Estimated by a model fitted to DFT

ML-estimated r2SCAN+rVV10 predicts that a MgB2(0001) (P6/mmm)/AlInP2(112) (P-4m2) [zincblende (110)] junction (remark: this method failed a lab check: work of separation) has a work of separation of 2.12 J/m².

ML-estimated r2SCAN+rVV10 predicts that La(001) on TiAl-ended Ti3AlC(001) (antiperovskite structure) (remark: this method has passed no lab check, and failed one on pairs that react) has a work of separation of 1.99 J/m².

ML-estimated r2SCAN+rVV10 predicts that P4132 Mo3Al2C(110) on I4/mmm CaO2(001) (remark: this method failed a lab check: work of separation) has a work of separation of 6.36 J/m².

ML-estimated r2SCAN+rVV10 gives an AgAuF4(110) (I4/mcm)/La2TiO5(001) (Pnma) junction a work of separation of 1.27 J/m².

ML-estimated r2SCAN+rVV10 gives Fddd TiSi2(001) on P63/mmc Ti3Al(10-10) a work of separation of 4.09 J/m².

ML-estimated r2SCAN+rVV10 predicts that a V3B2(201) (P4/mbm)/LiTl(110) (Pm-3m) junction has a work of separation of 2.36 J/m².

ML-estimated r2SCAN+rVV10 gives P-421m AgYTe2(100) on P21/m TiS3(10-1) a work of separation of 0.23 J/m².

ML-estimated r2SCAN+rVV10 gives La(111) on ZrO2(210) (polar orthorhombic hafnia structure) (remark: this method failed a lab check: a work of adhesion's change between two substrates) a work of separation of 1.83 J/m².

ML-estimated r2SCAN+rVV10 gives a TaB(010) (Cmcm)/SnO2(110) (P42/mnm) junction (remark: this method failed a lab check: work of separation) a work of separation of 3.71 J/m².

ML-estimated r2SCAN+rVV10 gives a Ti3AlC(100) (Pm-3m)/W2B(211) (I4/mcm) junction a work of separation of 4.78 J/m².

ML-estimated r2SCAN+rVV10 gives a Mo3Si(111) (Pm-3n)/WSi2(110) (I4/mmm) junction a work of separation of 4.29 J/m².

ML-estimated r2SCAN+rVV10 gives a WN(0001) (P-6m2)/NbGa3(101) (I4/mmm) junction a work of separation of 4.61 J/m².

ML-estimated r2SCAN+rVV10 predicts that a NaMgAs(001) (P4/nmm)/ZnGa2O4(100) (Fd-3m) junction has a work of separation of 1.2 J/m².

ML-estimated r2SCAN+rVV10 predicts that Fm-3m SrS(100) on R-3m RbSmS2(0001) has a work of separation of 0.17 J/m².

ML-estimated r2SCAN+rVV10 gives I41/amd WB(001) on C2/m Ga4GeO8(001) (remark: this method failed a lab check: work of separation) a work of separation of 1.52 J/m².

ML-estimated r2SCAN+rVV10 predicts that a TaN(11-20) (P-6m2)/GaN(11-20) (P63mc) junction (remark: this method failed a lab check: work of separation) has a work of separation of 2.85 J/m².